Estimated by a model fitted to DFT

Task: estimate the ML-r2SCAN+rVV10 result for P4/mbm Hf3Si2(100) on Fm-3m PaAs(100).
Answer: interface separation energy 2.25 J/m²

Q: What does ML-r2SCAN+rVV10 give for ZrRu(110)/Sr₂Nb₂O₇(010) (remark: this method failed a lab check: work of separation)?
A: The interface separation energy is 2.03 J/m².

Task: estimate the ML-r2SCAN+rVV10 result for SrPd₂(110)/rhombohedral BaTiO₃(11-20) (remark: this method failed a lab check: work of separation).
Answer: interface separation energy 1.32 J/m²

Task: estimate the ML-r2SCAN+rVV10 result for Cmcm YGe(001) on Fm-3m K2Te(110) (remark: this method failed a lab check: work of separation).
Answer: interface separation energy 0.63 J/m²

Q: What does ML-r2SCAN+rVV10 give for Pt(111)/MoSe₂(0001) (remark: this method failed a lab check: work of separation)?
A: The interface separation energy is 1.25 J/m².

Task: estimate the ML-r2SCAN+rVV10 result for a Pb(111) coating on Ta₂C(01−11) (anti-CdI2 type) (remark: this method has passed no lab check, and failed one on pairs that react).
Answer: work of interfacial separation per unit area 1.84 J/m²

Task: estimate the ML-r2SCAN+rVV10 result for PtTe₂(0001)/TaSi₂(0001).
Answer: interface separation energy 1.23 J/m²

Task: estimate the ML-r2SCAN+rVV10 result for HfIr₃(110)/Cu(111).
Answer: interface separation energy 3.94 J/m²